ML-hybrid DFT (HSE06) gives AsF7Ge in P-1 a high-frequency relative permittivity of 2.22.

ML-r²SCAN+rVV10 gives a Pm-3m ScAl3 (100)/P-4m2 Ga2AsP (100) [zincblende (110)] stack (remark: this method failed a lab check) an ideal work of separation (W_sep) of 1.55 J/m^2.

ML-r²SCAN+rVV10 predicts that amorphous Si96Zr4 oxynitride with 93% N (remark: a learned potential made the glass) has a density ρ of 3.15 g/cm3.

ML-r²SCAN+rVV10 predicts that a Fm-3m Al (111)/I-42d CuInS2 (110) stack (remark: this method failed a lab check) has an ideal work of separation (W_sep) of 0.93 J/m^2.